Machine-learning estimates for possibly hypothetical materials (not calculations):

[ML-r2SCAN] Th3Sc4Zr3Rh6B14 in P6/mmm, hexagonal: heat of formation = -0.83 eV atom⁻¹
[ML-r2SCAN with hybrid band edges] a-Zr0.9Ta0.1O2.05/single-layer WSe2 stack (remark: a learned potential made the glass; this method failed a lab check): CBO (insulator relative to the semiconductor) = 0.95 eV
[ML-r2SCAN] SnPt in P4/mmm, tetragonal, (101) slab: E_vac − EF = 4.56 eV
[ML-r2SCAN] ZnBe3Se4 in R3m, rhombohedral: bulk elastic modulus = 75 GPa
[ML-r2SCAN+rVV10] Tl2GeS3 in P-1, triclinic (remark: without LO-TO splitting): highest Γ-point phonon frequency = 415 cm^-1
[ML-r2SCAN] SmLu2Bi3 in P-3m1, trigonal, (10-10) slab: surface energy γ = 1.01 J m⁻²
[ML-HSE06] Rb6NpI3BrCl7 in Pmn21, orthorhombic: high-frequency dielectric constant ε∞ = 2.88
[ML-r2SCAN+rVV10] orthorhombic YScO3(001) with a hexagonal Mg(0001) overlayer (remark: this method failed a lab check): ideal work of separation = 1.11 J m⁻²
[ML-HSE06] Te2MnTiO6 in C2/m, monoclinic: estimated E_gap = 2.60 eV
[an ML model of a learned potential] Fe12Ge16S72 glass: density ρ = 2.52 g/cc
[ML-r2SCAN] Cu2ZnMo2O8 in R3, rhombohedral: bulk elastic modulus = 60 GPa
[ML-r2SCAN with HSE06 band edges] Pb2Al2TeSe3 in C2, Si on Al's site (remark: further charges may be stable): (−/0) level relative to the valence band maximum = 1.45 eV
[ML-r2SCAN with HSE06 band edges] Ti2Cu3/InAlP2(001) Schottky junction (remark: this method failed a lab check): barrier height ΦBn = 0.98 eV
[ML-r2SCAN+rVV10] Cs2ZnTe2 in Ibam, orthorhombic: direction-averaged phonon thermal conductivity of the isotopically pure crystal at 300 K from the Boltzmann transport equation with r2SCAN = 0.78 W/m-K
[ML-r2SCAN] crystalline Ti3Ga/a-Al2O3 gate stack, with 4.5 O/nm² at the interface (remark: a learned potential made the glass): work of separation with slabs frozen at the interface geometry = 2.83 J m⁻²
[ML-r2SCAN] Li3BP2O8 in C2/c, monoclinic, (11-1) slab: IP = 6.92 eV